Estimates, from a fitted model

# ML-estimated formation energy [eV/atom]; ML-estimated Debye temperature θ_D [kelvins]; ML-estimated thermal conductivity κ [W/(m K)]; ML-estimated melting point [K]; ML-estimated highest phonon frequency [cm⁻¹]
NaCaN = -0.53, 470, 4.65, 1238, 433
CdNb<sub>4</sub>O<sub>11</sub> = -2.69, 410, 1.95, 1692, 881
NbC<sub>2</sub> = -0.34, 840, 61, 2954, 822
InClO = -1.70, 240, 6.3, 1362, 600
Te<sub>2</sub>N<sub>2</sub>O (Cmc2<sub>1</sub>) = 0.17, 180, 2.10, 564, 1296
InLaW = -0.21, 190, 2.43, 1612, 207
Eu2Bi = -0.98, 160, 1.34, 1604, 108
Mg<sub>2</sub>Ga<sub>3</sub>H<sub>13</sub> = -0.02, 310, 3.91, 377, 2056
Li3AlBr6 (P21/c) = -1.70, 180, 0.64, 595, 400
Se<sub>0.96</sub>Te<sub>0.04</sub> = 0.02, 150, 1.05, 505, 248
BaAlI<sub>5</sub> = -1.38, 110, 0.434, 707, 299
Eu<sub>2</sub>Hf<sub>2</sub>O<sub>7</sub> = -3.71, 440, 2.76, 2520, 733
IF = -0.87, 140, 1.21, 352, 415
ZnFeSi = -0.23, 470, 10.8, 1232, 401
ZnH<sub>2</sub> (P4<sub>2</sub>/mnm) = 0.04, 340, 5.3, 458, 1821
Co8.4Mo4.6 = -0.04, 480, 18.3, 1671, 312
MnH2CrO5 (C2/c) = -1.63, 400, 2.62, 895, 2396
ScBr<sub>3</sub> = -1.99, 170, 1.70, 1009, 283
Au<sub>3</sub>Bi = 0.03, 140, 27.8, 911, 142
Rb<sub>2</sub>TiF<sub>6</sub> = -3.44, 250, 1.65, 849, 636
Y<sub>3</sub>Sb<sub>4</sub>Ir<sub>7</sub> = -0.61, 230, 10.1, 1998, 219
RbSe = -1.09, 150, 0.84, 883, 221
Pd7Cd = -0.14, 260, 57, 1620, 215
RbH8 = 0.01, 200, 2.10, 176, 2741
Cs<sub>2</sub>AgYCl<sub>6</sub> = -2.20, 180, 0.481, 970, 295
K<sub>6</sub>Mg<sub>2</sub>Ta<sub>2</sub>SO<sub>13</sub> = -2.59, 380, 1.40, 1443, 934
Ho<sub>6</sub>MnRu<sub>7</sub>O<sub>25</sub> = -2.38, 460, 3.50, 1829, 732
MgMoO<sub>3</sub> = -2.43, 580, 8.0, 1725, 743
Na<sub>3</sub>Hg<sub>2</sub>I<sub>7</sub> = -0.85, 96, 0.335, 537, 204
RuS<sub>1.56</sub>Te<sub>0.39</sub> = -0.62, 460, 11.4, 1753, 420
Sm<sub>2</sub>MnNb<sub>3</sub> = -0.02, 210, 3.39, 1348, 249
LiNCl6 = -0.37, 180, 1.32, 286, 903